Surrogate-model predictions

Compound & Functional & Remark & Result \\
\hline
Ru (0001) on top of B (11-20) & ML-estimated r²SCAN+rVV10 & this method failed a lab check: work of separation & work of separation per unit area 3.7 J m-2 \\
SrTiO₃ (100) on top of SrCN₂ (01-12) & ML-estimated r²SCAN+rVV10 & - & work of separation per unit area 1.1 J m-2 \\
Nb₃B₂ (100) on top of Ag₃Sn (021) & ML-estimated r²SCAN+rVV10 & - & work of separation per unit area 2.6 J m-2 \\
Re (10-11) on top of Ta₂C (0001) & ML-estimated r²SCAN+rVV10 & - & work of separation per unit area 6.4 J m-2 \\
I-42d ZnCN2(100) on R-3m RbHoO2(0001) & ML-estimated r²SCAN+rVV10 & - & work of separation per unit area 0.5 J m-2 \\
YPt₂ (110) on top of ScGe (001) & ML-estimated r²SCAN+rVV10 & - & work of separation per unit area 3.1 J m-2 \\
YOF (01-12) on top of Xe (111) & ML-estimated r²SCAN+rVV10 & - & work of separation per unit area 0.2 J m-2 \\
Pb(111) on TiSi2(010) (C54 structure) & ML-estimated r²SCAN+rVV10 & this method has passed no lab check, and failed one on pairs that react & interface separation energy 1.3 J m-2 \\